- amorphous Si62Ta31La7 oxide: an ML model of a learned potential ρ_mass 4.01 g cm⁻³
- amorphous Ga₂₅Se₇₅: an ML model of a learned potential ρ_mass 4.41 g cm⁻³